Values estimated by a neural network for known or invented materials.

Calculations on NaUCl$_6$ [Pna2$_1$, orthorhombic] with ML-r²SCAN+rVV10 yield a hole effective mass m$_h$* of 28.3 m₀.
Calculations on Ba$_2$Pd(IrO$_4$)$_2$ [C2/c, monoclinic] with ML-r2SCAN yield a hole effective mass m$_h$* of 4.5 m₀.
With ML-r²SCAN+rVV10, we obtain for Al$_2$Tl$_3$O$_6$F$_4$ [P-1, triclinic] a hole effective mass m$_h$* of 5.4 m₀.
Calculations on HfAs$_2$O$_5$ [Pbcn, orthorhombic] with ML-r2SCAN yield a hole effective mass m$_h$* of 1.26 m₀.
Calculations on CaPbZnO$_2$Cl$_2$ [Cm, monoclinic] with ML-r2SCAN yield a hole effective mass m$_h$* of 1.88 m₀.
Calculations on La$_3$Hf$_2$Ni$_3$O$_{12}$ [P2$_1$, monoclinic] with ML-r²SCAN+U yield a hole effective mass m$_h$* of 3.6 m₀.
Calculations on Zr$_{15}$GeO$_{32}$ [P1, triclinic] with ML-r2SCAN yield a hole effective mass m$_h$* of 5.4 m₀.
With ML-r2SCAN, we obtain for CaWON2 [P21] a hole effective mass m$_h$* of 1.28 m₀.
Calculations on C12H13NO3 [P21] with ML-r²SCAN+rVV10 yield a hole effective mass m$_h$* of 9.5 m₀.
With ML-r²SCAN+U, we obtain for MgNiReO4 [R3] a hole effective mass m$_h$* of 5.7 m₀.
With ML-r²SCAN+rVV10, we obtain for CuC$_6$N$_2$H$_4$SCl [Ima2, orthorhombic] a hole effective mass m$_h$* of 4.3 m₀.
Calculations on MgAl$_4$B$_2$C$_5$ [P-3, trigonal] with an ML model of a calculation of effective masses (r²SCAN on HSE06's structure, without spin-orbit coupling) yield a direction-averaged hole mass of 1.08 m₀.
Calculations on aluminum oxyfluoride (AlOF) [Pnma, orthorhombic] with ML-r2SCAN yield a hole effective mass m$_h$* of 2.66 m₀.
Calculations on Ca3B6Se4S8 [Pbcn] with ML-r2SCAN yield a hole effective mass m$_h$* of 1.83 m₀.
With ML-r2SCAN, we obtain for Li$_2$ZnSnS$_4$ [Pmn2$_1$, orthorhombic] a hole effective mass m$_h$* of 1.30 m₀.
Calculations on Ti2PdS6 [C2/m] with ML-HSE06 + SOC yield a hole effective mass m$_h$* of 0.53 m₀.
Calculations on Rb$_2$HfI$_2$Br$_4$ [I4/mmm, tetragonal] with ML-r²SCAN+rVV10 yield a hole effective mass m$_h$* of 1.26 m₀.
With ML-r²SCAN+rVV10, we obtain for C$_{21}$H$_{15}$FO [C2, monoclinic] a hole effective mass m$_h$* of 9.5 m₀.
Calculations on CuZnVO$_4$ [C222$_1$, orthorhombic] with ML-r²SCAN+U yield a hole effective mass m$_h$* of 5.8 m₀.
Calculations on IrInTe$_2$ [Pbcn, orthorhombic] with ML-r²SCAN+rVV10 yield a hole effective mass m$_h$* of 0.45 m₀.
With ML-r²SCAN+rVV10, we obtain for La3S2Cl5 [P21/c] a hole effective mass m$_h$* of 2.94 m₀.
Calculations on MgFe$_2$Ge$_3$Br$_{12}$ [P2/m, monoclinic] with ML-r²SCAN+U+rVV10 yield a hole effective mass m$_h$* of 4.1 m₀.
Calculations on YMo2F11 [Ibam] with ML-r²SCAN+U yield a hole effective mass m$_h$* of 11.0 m₀.
With ML-r2SCAN, we obtain for CsMgScF$_6$ [P-31c, trigonal] a hole effective mass m$_h$* of 19.7 m₀.
Calculations on SrZn$_3$Ir$_2$Pt$_2$O$_{12}$ [C2/c, monoclinic] with ML-r2SCAN yield a hole effective mass m$_h$* of 3.04 m₀.
Calculations on BaNi$_2$(PO$_4$)$_2$ [C2/c, monoclinic] with ML-r²SCAN+U yield a hole effective mass m$_h$* of 12.4 m₀.
With ML-r²SCAN+rVV10, we obtain for Rb$_8$CdSnTe$_{10}$ [P2$_1$/c, monoclinic] a hole effective mass m$_h$* of 4.4 m₀.
With ML-r2SCAN, we obtain for BaBi$_{15}$Ti$_{12}$O$_{48}$ [P1, triclinic] a hole effective mass m$_h$* of 4.1 m₀.
With ML-r2SCAN, we obtain for Al$_3$Fe$_3$Co$_2$O$_{12}$ [Pc, monoclinic] a hole effective mass m$_h$* of 8.4 m₀.
Calculations on C10H13Cl2N3O4 [P-1] with ML-r2SCAN yield a hole effective mass m$_h$* of 9.4 m₀.
Calculations on K$_2$Tm$_2$Al$_3$Cd$_6$Au$_3$S$_{16}$ [P2$_1$/c, monoclinic] (carriers: holes) with ML-HSE06 with spin-orbit coupling where it matters, averaged at 300 K, over all directions yield an average hole effective mass (HSE06) of 1.52 m₀.
With ML-r²SCAN+rVV10, we obtain for HgC$_4$N$_2$I$_4$Cl$_2$ [C2/m, monoclinic] a hole effective mass m$_h$* of 1.87 m₀.